Machine-learning estimates for possibly hypothetical materials:

ML-r2SCAN meta-GGA run on HfGeSe [Immm], (011) slab finished: adsorption energy of H by r2SCAN = 0.29 eV
an ML model of the study of adsorption in HSE06 (starting from r2SCAN's structures) run on AlSb₂Ge [P4/mmm], (100) slab finished: adsorption energy of O by HSE06 = -0.45 eV
ML-r2SCAN meta-GGA run on Th [P63/mmc], (11-23) surface finished: adsorption energy of NH3 by r2SCAN = -0.85 eV
an ML model of the study of adsorption in HSE06 (starting from r2SCAN's structures) run on Ra₃Sn₅ [Cmcm], (111) slab finished: adsorption energy of H by HSE06 = -0.07 eV
ML-RPBE run on C₁₇H₁₁Cl₂N₃O [P1̄], (100) slab finished: adsorption energy of OH by RPBE = 1.22 eV
ML-BEEF-vdW, on RPBE's structures run on FeNi₆Zn [P4/mmm], (001) slab finished: adsorption energy of C by BEEF-vdW = 1.60 eV
ML-r2SCAN meta-GGA run on Sc₃TeS [P2₁/m], (001) slab finished: adsorption energy of H by r2SCAN = -1.18 eV
ML-RPBE run on CoGa [Pm3̄m], (100) slab finished: adsorption energy of CO by RPBE = -1.74 eV
an ML model of the study of adsorption in HSE06 (starting from r2SCAN's structures) run on Zr₂Mg₂Co [I4/mmm], (001) slab finished: adsorption energy of OH by HSE06 = -1.32 eV
ML-RPBE run on MnNiP₂ [Pmc2₁], (110) slab finished: adsorption energy of C by RPBE = 3.05 eV
ML-r2SCAN meta-GGA run on NbOs4Ga3 [Im-3m], (110) surface finished: adsorption energy of H by r2SCAN = -0.85 eV
ML-RPBE run on Mn2P [Pnma], (101) surface finished: adsorption energy of CO by RPBE = -1.62 eV
ML-RPBE run on HfScC₂ [P4/mmm], (110) slab finished: adsorption energy of N by RPBE = -1.43 eV
ML-RPBE run on CdPuO₂(TeO₃)₂ [C2/m], (010) slab finished: adsorption energy of CO by RPBE = -0.16 eV
ML-RPBE run on BaCu₃Zn₉ [C2/m], (100) slab finished: adsorption energy of H by RPBE = -0.04 eV
ML-RPBE run on YCoPb [Pnma], (100) slab finished: adsorption energy of N by RPBE = -0.88 eV
ML-r2SCAN meta-GGA run on BiNbO4 [Pnna], (010) surface finished: adsorption energy of H by r2SCAN = 0.39 eV
ML-RPBE run on Sr₃Co₂Ge₃ [Cmcm], (010) slab finished: adsorption energy of S by RPBE = -2.07 eV
an ML model of the study of adsorption in HSE06 (starting from r2SCAN's structures) run on ZrSc₂C₂ [R3̄m], (011̄5) slab finished: adsorption energy of H by HSE06 = -1.36 eV
ML-RPBE run on NaPt₂Al [Cmcm], (131) slab finished: adsorption energy of N by RPBE = 0.62 eV
an ML model of the study of adsorption in HSE06 (starting from r2SCAN+rVV10's structures) run on MgZr₃ [P6₃/mmc], (0001) slab finished: adsorption energy of O by HSE06 = -3.24 eV
ML-r2SCAN meta-GGA run on CoNbO₄ [C2/m], (111) slab finished: adsorption energy of H by r2SCAN = -1.37 eV
ML-RPBE run on Fe₄Ni₂Pt [I4/mmm], (103) slab finished: adsorption energy of C by RPBE = 1.97 eV
ML-RPBE run on K₂AuF₅ [Pnma], (001) slab finished: adsorption energy of H by RPBE = -0.01 eV